These calculated values have been blurred a little, so none is exact.

Next is P migration by the interstitial mechanism in BAs (F-43m, zinc-blende, charge +1), where approximate DFT-r2SCAN puts the 3D migration barrier at 1.91 eV.
In the approximate r2SCAN+rVV10 with HSE06 band edges description of F-43m BN(110) on P42/m PdS(101), the barrier height for electrons going from PdS to BN is about 3.33 eV.
In the case of Cu interstitial migration in hexagonal BN (q = 0, unpaired electrons: 1), the migration energy for two-dimensional diffusion in the (0 0 1) plane from approximate DFT-HSE06 is about 0.4 eV.
This section concerns F interstitial migration in ordered zinc blende Si0.5Ge0.5 (q = +1) (remark: At the lowest form or the saddle a carrier is only weakly bound, and spreads over much of the supercell), whose 3D migration barrier in approximate DFT-r2SCAN is 1.21 eV.
System: an AuTa/SiO2 stack (remark: a learned potential made the glass); functional: approximate DFT-r2SCAN; unrelaxed work of separation: 0.03 J/m2.
Here the barrier height for holes going from CaS to Si for CaS(100) (Fm-3m) grown on Si(100) (Fd-3m) is given by approximate r2SCAN+rVV10 with HSE06 band edges as about -1.80 eV.
Evaluating the barrier height for electrons going from HfPdSn to YPO4 for YPO4(100) (I4_1/amd) grown on HfPdSn(110) (F-43m) with approximate r2SCAN+rVV10 with HSE06 band edges gives 2.4 eV.
The table lists the approximate DFT-r2SCAN lowest energy found relative to the nearest-neighbour configuration for defects 5.23 Å apart in charge state +2 for a defect pair of a Hf atom occupying an Y lattice site and a F atom occupying an O lattice site in cubic O3Y2 (Ia-3) as about -0.13 eV.
In the case of Be in place of Ge or Si at the interface of Si0.75Ge0.25 on Si(110) (1.19×10¹⁴ per cm²) (remark: the alloy is an ordered stand-in), the E(impurity at interface) − E(impurity in bulk Si) from approximate DFT-r2SCAN is about -0.3 eV.
The table lists the approximate DFT-HSE06 E(solute in Ge) − E(solute in Si0.25Ge0.75) for Ge on (001)-oriented Si0.25Ge0.75 with Bi occupying Ge or Si lattice sites at the interface (1.59·10¹⁴ at./cm²) (remark: the alloy is an ordered stand-in) as about -0.1 eV.
Modelling a defect pair of a Ta atom occupying a Zr lattice site and a C atom occupying an O lattice site in monoclinic O2Zr (P2_1/c) with approximate DFT-HSE06, one finds that the metastable Ec − ε(+3/+2) is 2.53 eV.
Q: What is the approximate DFT-r2SCAN ε(+4/+3) − Ev for Cl on C's site next to vanadium (V, which isn't a vacancy) on Si's site in 4H-SiC (P63mc) (remark: Cl_C–vanadium_Si(+4) may not be converged; at or just beyond a band edge in HSE06)? A: -0.3 eV.
